Machine-learning estimates, not calculations

According to ML-estimated HSE06 hybrid DFT, a Zn–Na defect pair (Zn_Ga–Na_i) in GaP has an E_bind for (Zn_Ga–Na_i)[0] from Zn_Ga[−] + Na_i[+] (positive means attraction) of 0.5 eV.
At the surrogate HSE06 hybrid DFT level, La on Sn's site next to Nb on Sn's site in rutile SnO2 [P42/mnm] shows an E_bind for neutral pair from neutral constituents (positive means attraction) of 2.92 eV.
According to ML-HSE06 hybrid DFT, an Y–O defect pair (Y_Ca–O_i) in cubic CaF2 has an E_bind for (Y_Ca–O_i)[0] from Y_Ca[+] + O_i[−] (positive means attraction) of 0.72 eV.
According to ML-estimated HSE06 hybrid DFT, a Ga–Cu defect pair (Ga_Si–Cu_i) in zircon-type ZrSiO4 has an E_bind for neutral pair from neutral constituents (positive means attraction) of 5.71 eV.
At the estimated HSE06 hybrid DFT level, a Be–Fe defect pair (BeHf–FeHf) in hafnon (HfSiO4) shows an E_bind for (Be_Hf–Fe_Hf)[2−] from Be_Hf[2−] + Fe_Hf[0] (positive means attraction) of 0.43 eV.
According to ML-predicted HSE06 hybrid DFT, a Cu–Hf defect pair (CuGa–HfGa) in monoclinic Ga2O3 has an E_bind for (Cu_Ga–Hf_Ga)[−] from Cu_Ga[2−] + Hf_Ga[+] (positive means attraction) of 1.03 eV.
According to ML-HSE06 hybrid DFT, a Sb–Sr defect pair (SbGe–SrSi) in zinc-blende SiGe (alloy with ordered site occupancy) has an E_bind for (Sb_Ge–Sr_Si)[0] from Sb_Ge[+] + Sr_Si[−] (positive means attraction) of 0.64 eV.
At the ML-estimated HSE06 hybrid DFT level, an Ag–Sn defect pair (AgGe–SnGe) in Ge shows an E_bind for EF = Ev + Eg/2 (positive means attraction) of 0.17 eV.
At the estimated HSE06 hybrid DFT level, an Al–Ba defect pair (AlZr–BaZr) in monoclinic ZrO2 shows an E_bind for (Al_Zr–Ba_Zr)[3−] from Al_Zr[−] + Ba_Zr[2−] (positive means attraction) of 0.57 eV.
At the ML-estimated HSE06 hybrid DFT level, B on Si's site next to Y on Si's site in α-quartz SiO2 [P3221] shows an E_bind for (B_Si–Y_Si)[+] from B_Si[0] + Y_Si[+] (positive means attraction) of 2 eV.
At the estimated HSE06 hybrid DFT level, a Cu–Li defect pair (CuW–LiW) in 2H-WS2 shows an E_bind for neutral pair from neutral constituents (positive means attraction) of 1.31 eV.
According to ML-HSE06 hybrid DFT, Na on Hf's site next to Sn on Hf's site in monoclinic HfO2 [P21/c] has an E_bind for neutral pair from neutral constituents (positive means attraction) of 0.31 eV.
According to ML-estimated HSE06 hybrid DFT, a Ga–P defect pair (GaAl–PAl) in α-Al2O3 [R-3c] has an E_bind for (Ga_Al–P_Al)[6−] from Ga_Al[2−] + P_Al[4−] (positive means attraction) of -0.64 eV.
At the ML-estimated HSE06 hybrid DFT level, a Ge-vacancy complex (GeSi–VSi) in Si shows an E_bind for (Ge_Si–Va_Si)[0] from Ge_Si[0] + Va_Si[0] (positive means attraction) of 0.43 eV.
At the ML-predicted HSE06 hybrid DFT level, a C–Cu defect pair (C_Ga–Cu_i) in GaN shows an E_bind for p-type limit, EF = Ev (positive means attraction) of 0.26 eV.
According to ML-estimated HSE06 hybrid DFT, a Te–Zn defect pair (TeO–ZnLa) in hexagonal La2O3 has an E_bind for (Te_O–Zn_La)[+] from Te_O[2+] + Zn_La[−] (positive means attraction) of 2 eV.
At the surrogate HSE06 hybrid DFT level, Ag on C's site next to interstitial Cu in 4H-SiC [P63mc] shows an E_bind for neutral pair from neutral constituents (positive means attraction) of 2.69 eV.
According to estimated HSE06 hybrid DFT, a Hf–Mo defect pair (HfGa–MoGa) in GaSb has an E_bind for (Hf_Ga–Mo_Ga)[2+] from Hf_Ga[+] + Mo_Ga[+] (positive means attraction) of -0.1 eV.
According to ML-HSE06 hybrid DFT, a H–Mn defect pair (H_i–Mn_i) in ZnO has an E_bind for (H_i–Mn_i)[4+] from H_i[+] + Mn_i[3+] (positive means attraction) of -1.12 eV.
At the ML-estimated HSE06 hybrid DFT level, C on In's site next to interstitial Mn in bixbyite In2O3 [Ia-3] shows an E_bind for neutral pair from neutral constituents (positive means attraction) of 1.68 eV.
At the estimated HSE06 hybrid DFT level, a Ga–Lu defect pair (GaHf–LuZr) in monoclinic HfZrO4 [Pc] (alloy with ordered site occupancy) shows an E_bind for (Ga_Hf–Lu_Zr)[2−] from Ga_Hf[−] + Lu_Zr[−] (positive means attraction) of -0.05 eV.
According to surrogate HSE06 hybrid DFT, C on In's site next to Ca on Ga's site in CuAu-I ordered InGaAs2 [P-4m2] (an ordered alloy) has an E_bind for n-type limit, EF = Ec (positive means attraction) of 0.81 eV.
According to estimated HSE06 hybrid DFT, a Nb–Nb defect pair (NbGe–NbGe) in alpha-quartz GeO2 [P3_121] has an E_bind for Fermi level at the host's own trapped hole's level (positive means attraction) of -0.41 eV.
At the surrogate HSE06 hybrid DFT level, a Li–O defect pair (Li_i–O_i) in cubic BAs [F-43m] shows an E_bind for neutral pair from neutral constituents (positive means attraction) of 0.47 eV.